To the reader: each result here is what a machine-learned model estimates the named functional would give, not a calculation or measurement. Some random noise has been added.

Based on surrogate r²SCAN+rVV10, the separation energy per unit area (after relaxation, impurity kept on the side that minimizes the energy) for the interface between Ni(001) and CaF2(111) containing H at an areal density of 3.4 nm^-2 (remark: this method failed a lab check: a work of adhesion's change between two substrates) is estimated at 0.5 J/m^2.
Density functional theory with surrogate HSE puts the complex binding energy for neutral pair from neutral constituents (energy cost of separating the pair) for a complex of cobalt replacing silicon and silver replacing germanium in zinc blende Si₀.₅Ge₀.₅ (chemically ordered alloy) at about 0.8 eV.
Method: surrogate HSE; property: binding energy Eb for neutral defects (positive = bound); structure: Cl on Si's site next to interstitial Pt in diamond cubic Si (Fd-3m); value: 2.68 eV.
Using surrogate HSE, we find that the stepwise interstitial binding energy for a vacancy with two Sn on neighbouring lattice sites in diamond cubic Si (Fd-3m) after capturing Pt at an interstitial site (remark: all defects neutral) is about 3.70 eV.
We report the surrogate r²SCAN energy of segregation (dopant at the optimal interface site minus dopant in the semiconductor) for one Te atom in place of a host Si atom located at the Si(100)/HfB2 boundary (remark: an idealized interface) as -2.0 eV.
For the AlMg2V cluster in α-germanium (remark: all defects neutral), surrogate HSE gives the total binding energy as 3.15 eV.
In surrogate HSE, the Eb (energy cost of separating the pair) for neutral defects associated with As substituting for Al adjacent to Te substituting for O (As_Al–Te_O) in alpha-Al2O3 (#167) is 1.1 eV.
Result for the Ta2Si (CuAl2 type)/Si(100) heterointerface hosting substitutional C (remark: an idealized interface), surrogate r²SCAN level, segregation energy (energy change on moving the dopant from inside the semiconductor to its most stable interface site): -0.58 eV.
For the Au(111)/Sc2O3(110) junction incorporating B at a coverage of 0.83 ML (remark: not checked against measurements), the surrogate r²SCAN relaxed work of adhesion is 1.42 J/m^2.
The short answer is that the surrogate r²SCAN+rVV10 relaxed work of separation (cost per unit area of detaching the film, with the impurity on the more favourable face) for Pd(111)/OsO2(110) with 11.6 O atoms per square nanometre between film and substrate (remark: this method has passed no lab check, and failed one on pairs that react) is 2.2 J/m^2.
When Mo at a substitutional site paired with interstitial Co in Ge is treated with surrogate HSE, the binding energy (positive if they attract) (between neutral defects) is 1.5 eV.
Modelling La on Hf's site next to Na on Hf's site in HfO2 (Pca21) with surrogate HSE, one finds that the binding energy of the complex (positive means attraction) for neutral defects is -0.1 eV.
Within surrogate r²SCAN, the dopant segregation energy (positive if the dopant prefers the semiconductor interior to every interface site) for As substituting for Si at the junction of Sn and Si(111) (remark: an idealized interface) comes to about -1.26 eV.
Method: surrogate r²SCAN; property: interfacial work of separation; structure: Re(0001) on ZnO(10-10) with F at 9.9 atoms per nm² between them (remark: not checked against measurements); value: 0.84 J/m^2.
Next is a single vanadium interstitial added to a vacancy with two Ge on neighbouring lattice sites in silicon, where surrogate HSE puts the trapping energy (energy released when the neutral cluster binds one more neutral interstitial) at 3.0 eV.
We report the surrogate HSE pair binding energy (positive = bound) for neutral defects for the Re_Si–Sc_Si complex in diamond cubic Si (Fd-3m) as about 2.1 eV.
